Rough figures, taken from calculations and perturbed at random

compound & space group & case & method & remark & result \\
\hline
wurtzite beryllium monoxide & P6$_{3}$mc, hexagonal & nearest-neighbor $\mathrm{V_{O}}$–$\mathrm{F_{O}}$ pair & approximate DFT-HSE06 & F_O–v_O(-2) has rearranged away from the named sites; some electrons of F_O(-3) may be the host's own; some electrons of v_O(-4) may be the host's own; v_O(-4) has rearranged away from the named sites; v_O(-4) may not be converged; the host may rearrange around v_O(-4) & binding energy E$_{b}$ (energy cost of separating the pair) for n-type limit, E$_{F}$ = E$_{c}$ -2.44 eV \\
indium gallium zinc oxide (InGaZnO$_{4}$) & P2/m, monoclinic & nearest-neighbor $\mathrm{V_{In}}$–$\mathrm{Sn_{Ga}}$ pair, modeled as an ordered alloy & approximate DFT-HSE06 & Sn_Ga–v_In(0) can rearrange into a lower defect; Sn_Ga–v_In can rearrange into a lower defect; the host may rearrange around v_In(0) & binding energy E$_{b}$ (energy cost of separating the pair) for neutral defects 1.64 eV \\
h-BN & P63/mmc & Al on B's site next to B on N's site & approximate DFT-HSE06 & - & binding energy E$_{b}$ (energy cost of separating the pair) for $\mathrm{Al_{B}}$ (q = 0) + $\mathrm{B_{N}}$ (q = -2) → ($\mathrm{Al_{B}}$–$\mathrm{B_{N}}$) (q = -2) 0.52 eV \\
monoclinic hafnium(IV) oxide & P2$_{1}$/c, monoclinic & nearest-neighbor $\mathrm{Si_{Hf}}$–$\mathrm{Ca_{Hf}}$ pair & approximate DFT-HSE06 & - & binding energy E$_{b}$ (energy cost of separating the pair) for $\mathrm{Ca_{Hf}}$ (q = -2) + $\mathrm{Si_{Hf}}$ (q = 0) → ($\mathrm{Ca_{Hf}}$–$\mathrm{Si_{Hf}}$) (q = -2) 0.44 eV \\
4H-carborundum & - & nearest-neighbor $\mathrm{Ge_{Si}}$–$\mathrm{B_{C}}$ pair & approximate DFT-HSE06 & - & binding energy E$_{b}$ (energy cost of separating the pair) for $\mathrm{B_{C}}$ (q = -1) + $\mathrm{Ge_{Si}}$ (q = 0) → ($\mathrm{B_{C}}$–$\mathrm{Ge_{Si}}$) (q = -1) -0.3 eV \\
wurtzite ZnO & P63mc & S on O's site next to Si on Zn's site & approximate DFT-HSE06 & - & binding energy E$_{b}$ (energy cost of separating the pair) for $\mathrm{S_{O}}$ (q = 0) + $\mathrm{Si_{Zn}}$ (q = +2) → ($\mathrm{S_{O}}$–$\mathrm{Si_{Zn}}$) (q = +2) -0.9 eV \\
beta-gallium sesquioxide & - & nearest-neighbor $\mathrm{V_{O}}$–$\mathrm{Li_{Ga}}$ pair & approximate DFT-HSE06 & - & binding energy E$_{b}$ (energy cost of separating the pair) for $\mathrm{Li_{Ga}}$ (q = -1) + $\mathrm{V_{O}}$ (q = +2) → ($\mathrm{Li_{Ga}}$–$\mathrm{V_{O}}$) (q = +1) 2.01 eV \\
hafnium zirconate (HfZrO$_{4}$) & Pc, monoclinic & nearest-neighbor $\mathrm{La_{Zr}}$–$\mathrm{La_{Hf}}$ pair, modeled as an ordered alloy & approximate DFT-HSE06 & - & binding energy E$_{b}$ (energy cost of separating the pair) for $\mathrm{La_{Hf}}$ (q = 0) + $\mathrm{La_{Zr}}$ (q = 0) → ($\mathrm{La_{Hf}}$–$\mathrm{La_{Zr}}$) (q = 0) 0.74 eV \\